ML estimates for real and hypothetical materials.

ML-r²SCAN0 run on Hg₂BaF₅ (C2/c) finished: volume = 18 Å³/atom
ML-HSE06 with spin–orbit coupling run on In₀.₂₅Al₀.₁₈₇₅Ga₀.₅₆₂₅As–GaAs₁₋ₓSbₓ (x = 0.1875) heterointerface (substrate: InP(001)) finished: predicted first layer's gap = 0.9 eV